A fitted model's guesses for possibly hypothetical materials:

BaLi3Re3BiO15 [P-1] was studied in ML-r2SCAN meta-GGA, where its electronic polarizability αe equals 36.2 Å³ per formula unit.
C4H7AgN2O3 [C222_1] was studied in ML-HSE06 hybrid DFT, where its electronic polarizability αe equals 13.5 Å³ per formula unit.
Within ML-HSE06 hybrid DFT, KSi2VO6 [C2/c] is found to have an electronic polarizability αe of 11.2 Å³ per formula unit.
Within ML-HSE06 hybrid DFT, silver pyrotungstate [P-1] is found to have an electronic polarizability αe of 19.1 Å³ per formula unit.
Ca2V3O8 [C2/m] was studied in ML-HSE06 hybrid DFT, where its electronic polarizability αe equals 19.5 Å³ per formula unit.
K2SiAs2 [Ibam] was studied in ML-HSE06 hybrid DFT, where its electronic polarizability αe equals 20.7 Å³ per formula unit.
Mg3LaMnCrO8 [Amm2] was studied in ML-r²SCAN+U and HSE06, where its electronic polarizability αe equals 18.8 Å³ per formula unit.
Ag2ZnAl2F14 [C2/m] was studied in ML-HSE06 hybrid DFT, where its electronic polarizability αe equals 21.8 Å³ per formula unit.